Calculated results with some random noise added

Al on Zn's site next to N on Se's site in zinc-blende ZnSe [F-43m] was studied in approximate HSE06, where its E_bind (positive = bound) for (Al(Zn)–N(Se))⁰ formed from Al(Zn)¹⁺ + N(Se)¹⁻ equals 1.02 eV.

C on N's site next to Ca on Al's site in wurtzite AlN [P63mc] was studied in approximate HSE06, where its E_bind (positive = bound) for neutral pair from neutral constituents equals 1.55 eV.

The magnesium-silicon pair (Mg(Si)–Si(N)) in β-Si3N4 was studied in approximate HSE06, where its E_bind (positive = bound) for (Mg(Si)–Si(N))¹⁺ formed from Mg(Si)⁰ + Si(N)¹⁺ equals 4.87 eV.

Al on Zr's site next to interstitial F in monoclinic ZrO2 [P21/c] was studied in approximate HSE06 (remark: Al_Zr–F_i(0) can rearrange into a lower defect; Al_Zr–F_i can rearrange into a lower defect; the host may rearrange around F_i(0); F_i can rearrange into a lower defect), where its E_bind (positive = bound) for neutral pair from neutral constituents equals 1.79 eV.